Predictions of a model fitted to DFT for materials that may not exist (not simulated directly)

Compound & Method & Remark & Formation energy E_f [eV/atom] \\
\hline
amorphous Ge6Sb10Te57Se27 & ML-r2SCAN+D3 & a learned potential made the glass & 0.02 \\
a-Ge₀.₁₁Si₀.₁₆As₀.₁₁Se₀.₆₂ & ML-r2SCAN+D3 & a learned potential made the glass & -0.24 \\
a-Al₁₉.₆Si₁₁.₈Mg₇.₈O₆₀.₈ & ML-DFT (r2SCAN) & a learned potential made the glass & -3.02 \\
amorphous Si43Al35Eu22 oxide & ML-DFT (r2SCAN) & a learned potential made the glass & -3.04 \\
a-Mg₀.₀₉Sb₀.₁₆Se₀.₇₅ & ML-r2SCAN+D3 & a learned potential made the glass & -0.17 \\
a-Si₀.₆₃Mg₀.₃₇O₁.₆₃ & ML-DFT (r2SCAN) & a learned potential made the glass & -2.92 \\
amorphous Si27Ga15S32Te26 & ML-r2SCAN+D3 & a learned potential made the glass & -0.34 \\
a-Ge₀.₁₄As₀.₂₉Se₀.₅₇ & ML-r2SCAN+D3 & a learned potential made the glass & -0.07 \\
a-SiMgOxNy (Si:Mg = 57:43, O:N = 82:18) & ML-DFT (r2SCAN) & a learned potential made the glass & -2.55 \\
a-Mg₀.₅₆Si₀.₄₄O₁.₄₄ & ML-DFT (r2SCAN) & a learned potential made the glass & -2.93 \\
amorphous La48Pd33Si19 oxide & ML-DFT (r2SCAN) & a learned potential made the glass & -2.73 \\
a-As₀.₀₈Sb₀.₃₈Te₀.₅₄ & ML-r2SCAN+D3 & a learned potential made the glass & 0.01 \\
a-Ge₀.₂₂Si₀.₁₉Se₀.₀₄S₀.₅₅ & ML-r2SCAN+D3 & a learned potential made the glass & -0.42 \\
amorphous Ga64Ti36 oxynitride with 21% N & ML-DFT (r2SCAN) & a learned potential made the glass & -2.15 \\
amorphous Sb59Ta41 oxynitride with 12% N & ML-DFT (r2SCAN) & a learned potential made the glass & -2.07 \\
a-As₀.₅₂Te₀.₁₂Se₀.₃₆ & ML-r2SCAN+D3 & a learned potential made the glass & 0.04 \\